Estimates, from a fitted model

For each compound: ML-estimated room-temperature thermal conductivity [W/(m K)]; ML-estimated bulk modulus B [GPa]; ML-estimated volume per atom [Å³]; ML-estimated melting point [K]
Cu2OSe is 2.08 67 15.02 968
KAgI$_{2}$ is 0.409 16 36.6 692
Cu$_{3}$B$_{4}$Pb$_{2}$S$_{11}$ is 1.25 37 18.91 985
NaMgSi is 2.62 36 22.8 1021
CdGeSe$_{2}$ is 1.32 40 24.2 980
GePbS$_{2}$ is 0.84 41 23.4 976
LiY0.83Lu0.17F4 is 4.60 80 11.88 1105
Sr$_{3}$H$_{2}$Br$_{8}$ is 0.66 22 28.3 699
Lu$_{3}$Cr$_{5}$O$_{12}$ is 5.4 200 11.04 2600
Gd$_{2.93}$Pb$_{0.07}$Fe$_{5}$O$_{12}$ is 4.23 160 12.12 1856
ScNiP is 6.8 150 14.03 1874
LaSbTe$_{2}$O is 1.19 44 27.0 1244
KCo(WO4)2 is 2.51 50 15.00 1356
Al$_{2}$CdSn$_{2}$ is 31.0 54 23.8 665
Ag$_{0.87}$Mn$_{0.13}$F$_{2}$ is 1.02 40 14.34 633
LaHAs$_{2}$O$_{7}$·3H$_{2}$O is 1.76 45 11.07 790
La$_{5}$HoSe$_{5}$ is 9.6 69 27.6 2011
Cu3W2O9 is 3.10 77 12.39 1397
InGeS$_{3}$ is 1.89 39 22.4 1079
KAg$_{5}$Te$_{3}$ is 0.210 36 26.1 1050
SSbTi is 2.88 90 19.24 1375
Y$_{3}$Al$_{5}$S$_{12}$ is 2.65 73 20.5 1472
Bi2In4O9 is 2.92 120 13.84 1613
PbS$_{0.45}$Se$_{0.55}$ is 1.41 52 27.5 1290